Machine-learning estimates, not calculations

Si₂N₂O(110)/BeO(0001)A interface | estimated r2SCAN+rVV10 | work of separation 2.4 J/m²
Ir₃Si(001)/Ru₂Si(001) interface | estimated r2SCAN+rVV10 | work of separation 4.7 J/m²
Ag₃PS₄(010)/KF(100) interface | estimated r2SCAN+rVV10 | work of separation 0.2 J/m²
P63/mmc Ti2AlC(0001) on P-4m2 AlInAs2(100) [zincblende (110)] | estimated r2SCAN+rVV10 (remark: this method failed a lab check: work of separation) | work of separation 2.8 J/m²